Estimates, from a fitted model

Columns: ML-estimated coefficient of thermal conductivity [W/(m K)]; ML-estimated formation enthalpy [eV atom⁻¹]; ML-estimated volume per atom [Å³]
Si$_{3}$FeAs$_{4}$ = 6.5 -0.18 18.54
AgRbSe$_{2}$ = 0.53 -0.64 29.5
Nb$_{0.87}$B$_{1.9}$Zn$_{0.1}$ = 69 -0.69 9.11
BaCe2ZnTe5 = 0.62 -1.56 32.9
CaLiAs = 4.21 -1.16 20.7
ZrBiSe = 5.8 -1.01 24.3
Ga$_{4}$Se$_{3}$ = 1.58 -0.59 23.0
KInBi = 1.54 -0.34 36.2
CsV2Cu5FO10 = 1.55 -1.62 13.46
Cs3Bi0.5Sb1.5Br9 = 0.266 -1.31 38.2
GeC = 536 0.12 11.92
FeP$_{2}$O$_{4}$ = 3.21 -1.93 12.93
Bi2CuO12S4 = 1.79 -1.33 14.18
Mg$_{2}$Ge$_{0.1}$Si$_{0.9}$ = 4.71 -0.24 21.4
BeAl$_{1.95}$Cr$_{0.05}$O$_{4}$ = 23.8 -3.39 8.25
Ag3NbSe4 = 0.99 -0.45 27.5